Estimated by a model fitted to DFT

[ML-estimated r²SCAN+rVV10] Nb2Se(001)/In(001) stack: work of separation = 0.9 J/m²
[ML-estimated r²SCAN+rVV10] Zr2InN(0001)/ScPt3(111) stack: work of separation = 4.7 J/m²
[ML-estimated r²SCAN+rVV10] SmRh(111)/WS2(0001) stack (remark: this method failed a lab check: work of separation): work of separation = 1.3 J/m²
[ML-estimated r²SCAN+rVV10] Ta5Si3(211)/Hf(0001) stack: work of separation = 4.1 J/m²
[ML-estimated r²SCAN+rVV10] P4/nmm AgLaOS(001) on I-42m Cu2ZnSiTe4(110): work of separation = 1.1 J/m²
[ML-estimated r²SCAN+rVV10] TaAs2(20-1)/TiSi2(001) [Cmcm] stack: work of separation = 2.5 J/m²
[ML-estimated r²SCAN+rVV10] Co(0001)–C40-type VSi2(11−21) interface (remark: this method has passed no lab check, and failed one on pairs that react): work of separation = 4.6 J/m²
[ML-estimated r²SCAN+rVV10] Cmc21 Rb2S3(100) on F-43m AlSb(110): work of separation = 0.8 J/m²
[ML-estimated r²SCAN+rVV10] P21 HfZrO4(001) [ferroelectric hafnia (100)] on Pmc21 ScAlN2(010) [wurtzite (10-10)]: work of separation = 2.1 J/m²
[ML-estimated r²SCAN+rVV10] Mg3Sb2(01-11)/Cs2Se3(110) stack: work of separation = 0.7 J/m²
[ML-estimated r²SCAN+rVV10] MgSe(100)/BiOF(001) stack: work of separation = 1.1 J/m²
[ML-estimated r²SCAN+rVV10] GaP(111)A/Sb2Te3(0001) stack: work of separation = 0.4 J/m²